Estimates for ideal, clean interfaces

Formula; Functional; Remark; Result
tetragonal CuAl2(101)/hexagonal Tm(0001); ML-predicted r2SCAN+rVV10; -; work of separation (WoS) 3.02 J/m²
P63/mmc V2AlC(0001) on P2/c ZnWO4(110); ML-predicted r2SCAN+rVV10; this method failed a lab check: work of separation; work of separation (WoS) 2.95 J/m²
cubic LiI(100)/hexagonal BN(0001); ML-predicted r2SCAN+rVV10; -; work of separation (WoS) 0.25 J/m²
W(110)–ZrSi2(001) interface; ML-predicted r2SCAN+rVV10; this method has passed no lab check, and failed one on pairs that react; interfacial cleavage energy 4.13 J/m²
cubic TiRu(111)/trigonal Ti3O(0001); ML-predicted r2SCAN+rVV10; -; work of separation (WoS) 5.02 J/m²
cubic CdTe(111)B/trigonal SrSb2O6(11-20); ML-predicted r2SCAN+rVV10; -; work of separation (WoS) 0.56 J/m²
hexagonal MnTe(10-10)/monoclinic Zn2V2O7(111); ML-predicted r2SCAN+rVV10; -; work of separation (WoS) 0.92 J/m²
Pd(001)–HfN(110) interface; ML-predicted r2SCAN+rVV10; this method has passed no lab check, and failed one on pairs that react; interfacial cleavage energy 4.66 J/m²
Fm-3m Al(110) on P63/mmc Pt2B(10-10); ML-predicted r2SCAN+rVV10; -; work of separation (WoS) 3.11 J/m²
cubic SrMg(110)/orthorhombic Ca2SnO4(010); ML-predicted r2SCAN+rVV10; this method failed a lab check: work of separation; work of separation (WoS) 2.67 J/m²
rhombohedral Ba3Nb2O8(0001)/rhombohedral NaRhO2(0001); ML-predicted r2SCAN+rVV10; -; work of separation (WoS) 1.54 J/m²
cubic Ir(110)/cubic V(110); ML-predicted r2SCAN+rVV10; -; work of separation (WoS) 6.66 J/m²
hexagonal Zr(10-10)/cubic Mo(100); ML-predicted r2SCAN+rVV10; -; work of separation (WoS) 4.95 J/m²
hexagonal Pd2Si(10-10)/orthorhombic Ba2ZnAs2(010); ML-predicted r2SCAN+rVV10; this method failed a lab check: work of separation; work of separation (WoS) 1.46 J/m²
P4/mbm Hf3Si2(110) on Pnma SrV2O6(001); ML-predicted r2SCAN+rVV10; this method failed a lab check: work of separation; work of separation (WoS) 3.34 J/m²
cubic HoHg(110)/cubic LaH2(111); ML-predicted r2SCAN+rVV10; -; work of separation (WoS) 1.53 J/m²
tetragonal Nb5Si3(100)/cubic NdTe(100); ML-predicted r2SCAN+rVV10; -; work of separation (WoS) 2.03 J/m²
Fm-3m BaS(100) on I4/mmm Ca4Sb2O(001); ML-predicted r2SCAN+rVV10; -; work of separation (WoS) 1.04 J/m²
tetragonal TiAl3(112)/tetragonal Ta5Si3(101); ML-predicted r2SCAN+rVV10; -; work of separation (WoS) 3.67 J/m²
Fm-3m CoSi2(111) on I41/a CaZnF4(112); ML-predicted r2SCAN+rVV10; this method failed a lab check: work of separation; work of separation (WoS) 1.06 J/m²
P63/mmc Re(0001) on Pnma Ir2Si(001); ML-predicted r2SCAN+rVV10; -; work of separation (WoS) 4.38 J/m²
tetragonal Zr2Si(001)/cubic BaNbO3(100); ML-predicted r2SCAN+rVV10; -; work of separation (WoS) 2.97 J/m²
orthorhombic Y3TaO7(100)/orthorhombic Sr3SiO(100); ML-predicted r2SCAN+rVV10; -; work of separation (WoS) 1.88 J/m²
hexagonal YGa2(0001)/orthorhombic HfGe2(001); ML-predicted r2SCAN+rVV10; -; work of separation (WoS) 2.35 J/m²